Neural-network predictions for known or invented materials (not first-principles results):

| crystal | theory | remark | gravimetric density [g/cm³] |
|---|---|---|---|
| amorphous Zr17.2Sr12Y5.6W2.6O62.6 | ML-r²SCAN+rVV10 | a learned potential made the glass | 5.18 |